These calculated values have been blurred a little, so none is exact

ferroelectric orthorhombic hafnium(IV) oxide, nitrogen–tantalum complex (N_{O}–Ta_{Hf}) by approximate HSE06 (remark: some electrons of N_O–Ta_Hf(-5) may be the host's own; N_O–Ta_Hf(-5) may not be converged; some electrons of N_O–Ta_Hf(-6) may be the host's own; N_O–Ta_Hf(-6) may not be converged) → (6-/5-) CTL above the VBM 5.69 eV